Estimates only: a machine-learned model predicted what each named method would give, and no value below is a calculation or measurement. Some random noise has been added.

For the binding energy (cost of moving the two defects far apart, all species neutral) of the nearest-neighbour configuration of a single C atom replacing O and As at a site normally held by Sn in litharge-type SnO, estimated HSE06 yields 1.47 eV.
Density functional theory with estimated HSE06 puts the neutral-pair binding energy for Sb on the Mo sublattice and the Mg-on-Te substitution side by side in monolayer MoTe2 at 1.8 eV.
For CuAu(101) in contact with rhombohedral oxyfluoride-type YOF(0001) across an interface containing B at an areal density of 4.8 nm^-2 (remark: not checked against measurements), the estimated r2SCAN work of separation after relaxation is 0.4 J/m².
When an overlayer of Na(110) on rhombohedral perovskite-type LaAlO3(11-20) with a sheet density of 1.2e15 Cl atoms per cm² at the buried interface (remark: not checked against measurements) is treated with estimated r2SCAN, the relaxed work of separation (cost per unit area of detaching the film, with the impurity on the more favourable face) is 0.8 J/m².
In this work, the neutral complex binding energy for an interstitial Ag atom and interstitial Ru in adjacent positions in the germanium lattice at the estimated HSE06 level is about 0.96 eV.
This section concerns the C interstitial at the interface of Ge(001) with an overlayer of Au2Ga (remark: an idealized interface), whose segregation energy (energy change on moving the dopant from inside the semiconductor to its most stable interface site) in estimated r2SCAN is -2.2 eV.
The binding energy (energy released when two neutral defects form a neutral pair) that estimated HSE06 assigns to a pair of adjacent defects in SiGe (F-43m) comprising a single O atom replacing Ge and interstitial Li is 1.0 eV.
Our estimated HSE06 estimate of the association energy (energy released on pairing, with all species neutral) for a complex of Ni at an interstitial site and the F-on-O substitution at nearest-neighbour separation in rock-salt MgO is 0.9 eV.
